At the ML-DFT (r2SCAN) level, the Ge–In antisite pair in Sc₄In₂Ge₆O₂₁ in C2 (charge: 0) shows an energy to exchange two nearby atoms of 1.82 eV. According to ML-r2SCAN+rVV10, the As–Sb antisite pair in B₂SbAs in I4̄2d (charge: 0) has an energy to exchange two nearby atoms of -0.05 eV. At the ML-DFT (r2SCAN) level, the Ra–Ge antisite pair in RaGeP₂ in I4̄2d (charge: 0) shows an energy to exchange two nearby atoms of 4.70 eV. At the ML-DFT (r2SCAN) level, the Cl–H antisite pair in C₁₁H₉Cl₂NO₅ in P1̄ (charge: 0) shows an energy to exchange two nearby atoms of 2.00 eV.